Estimates, from a fitted model

# ML-estimated Young's modulus [GPa]; ML-estimated Debye temperature Θ_D [K]; ML-estimated volume per atom [Å³]
In2Cr2H2SO11: 94, 403, 11.3
Gd2SrFe0.08Al1.92O7: 259, 562, 11.4
Ti0.38Co0.053Ta0.477Cr0.09C: 465, 652, 10.5
Sr3SbAlO3: 100, 336, 20
CsTiNbC: 66, 225, 23
Zr3Ni3C: 183, 351, 14.7
CeRu9Ge4: 225, 337, 15.0
Fe3Au: 131, 269, 13.7
Dy3Nb0.2Ta0.8O7: 205, 425, 13.3
PtIrRe: 491, 394, 14.4
V3Si2: 292, 647, 13.2
Ho6Pt16O7: 177, 233, 15.4
V0.73As0.27BrO: 47.9, 218, 19.3
Gd1.41Er0.59CaAl2O7: 258, 586, 11.0
AlC3Zr4: 280, 599, 15.1
Cu2SbS2: 61, 247, 19.0
TiCu3: 144, 354, 12.8
Zr0.96Ta0.04C0.94: 401, 689, 13.2
BaY6P4O20: 151, 502, 12.7
Al6Ge: 79, 381, 17.0
Dy3Ta2Cr4: 91, 231, 19.4
Sc2InSi: 125, 363, 20
Ti0.96Hf0.04C: 453, 888, 10.7
SmN(SbO4)2: 102, 344, 13.5